ML-r2SCAN+rVV10 with HSE06 band edges predicts that NaF(100) grown on CuGaS2(101), coincidence cell 2 has a barrier height for holes going from NaF to CuGaS2 of -3.74 eV.

ML-r2SCAN+rVV10 with HSE06 band edges gives Cmc21 Rb2S3(010) on Fm-3m RbCl(100) a barrier height for holes going from Rb2S3 to RbCl of 3.01 eV.

ML-r2SCAN+rVV10 with HSE06 band edges gives AlN(11-20) grown on Y6WO12(10-11), coincidence cell 2 a barrier height for holes going from AlN to Y6WO12 of 0.92 eV.

ML-r2SCAN+rVV10 with HSE06 band edges predicts that BaAl2O4(0001) grown on BeSe(110) has a barrier height for holes going from BaAl2O4 to BeSe of -2.22 eV.

ML-r2SCAN+rVV10 with HSE06 band edges predicts that YTaO4(001) grown on BP(110) has a barrier height for holes going from YTaO4 to BP of -3.67 eV.

ML-r2SCAN+rVV10 with HSE06 band edges gives MoSe2(0001) grown on Nb2O5(001) a barrier height for holes going from MoSe2 to Nb2O5 of 3.35 eV.

ML-r2SCAN+rVV10 with HSE06 band edges gives Ibam SiS2(010) on I4/m Ba2CaWO6(001) a barrier height for holes going from SiS2 to Ba2CaWO6 of -1.06 eV.

ML-r2SCAN+rVV10 with HSE06 band edges predicts that MgI2(0001) grown on BaCu2S2(001) has a barrier height for holes going from MgI2 to BaCu2S2 of -2.35 eV.

ML-r2SCAN+rVV10 with HSE06 band edges predicts that BAs(110) grown on Cs2SnCl6(110), coincidence cell 2 has a barrier height for holes going from BAs to Cs2SnCl6 of 2.94 eV.

ML-r2SCAN+rVV10 with HSE06 band edges predicts that R-3m TlSbTe2(0001) on Pnma SrCaGe(001) has a barrier height for holes going from TlSbTe2 to SrCaGe of -0.35 eV.

ML-r2SCAN+rVV10 with HSE06 band edges predicts that HfSiO4(101) grown on tetragonal ZrO2(101) has a barrier height for holes going from HfSiO4 to ZrO2 of 0.41 eV.

ML-r2SCAN+rVV10 with HSE06 band edges predicts that KErS2(0001) grown on CdCl2(0001) (remark: 4f levels left out) has a barrier height for holes going from KErS2 to CdCl2 of 4.72 eV.

ML-r2SCAN+rVV10 with HSE06 band edges predicts that CdCN2(01-12) grown on ZnSe(100) has a barrier height for holes going from CdCN2 to ZnSe of -0.62 eV.

ML-r2SCAN+rVV10 with HSE06 band edges predicts that Si3Ge(112) [diamond structure (110)] grown on Ca4Bi2O(001) has a barrier height for holes going from Si3Ge to Ca4Bi2O of -0.23 eV.

ML-r2SCAN+rVV10 with HSE06 band edges gives cubic C(100) grown on LiBr(110), coincidence cell 3 a barrier height for holes going from C to LiBr of 0.92 eV.

ML-r2SCAN+rVV10 with HSE06 band edges gives R-3m KTbS2(10-14) on Pm-3m KZnF3(100) (remark: 4f levels left out) a barrier height for holes going from KTbS2 to KZnF3 of 3.18 eV.

ML-r2SCAN+rVV10 with HSE06 band edges gives Pna21 MgGeN2(010) on I-43d Sc4C3(110) a barrier height for holes going from MgGeN2 to Sc4C3 of -2.66 eV.

ML-r2SCAN+rVV10 with HSE06 band edges predicts that Cu2MgSiS4(010) grown on BaSnO3(100) has a barrier height for holes going from Cu2MgSiS4 to BaSnO3 of 1.47 eV.

ML-r2SCAN+rVV10 with HSE06 band edges gives P21/m ZrS3(001) on Pn-3m SiC2N4(110) a barrier height for holes going from ZrS3 to SiC2N4 of 1.08 eV.

ML-r2SCAN+rVV10 with HSE06 band edges gives Sr4P2O(101) grown on KO(111) a barrier height for holes going from Sr4P2O to KO of 1.94 eV.

ML-r2SCAN+rVV10 with HSE06 band edges gives BaZnF4(010) grown on SrTiO3(100) a barrier height for holes going from BaZnF4 to SrTiO3 of -2.32 eV.

ML-r2SCAN+rVV10 with HSE06 band edges gives CsGeI3(11-20) grown on CdAs2(100) a barrier height for holes going from CsGeI3 to CdAs2 of -0.18 eV.

ML-r2SCAN+rVV10 with HSE06 band edges gives Bi2Te3(0001) grown on MgF2(101), coincidence cell 2 a barrier height for holes going from Bi2Te3 to MgF2 of 5.10 eV.

ML-r2SCAN+rVV10 with HSE06 band edges predicts that hexagonal CuAlO2(10-10) grown on Mg3P2(110) has a barrier height for holes going from CuAlO2 to Mg3P2 of -0.81 eV.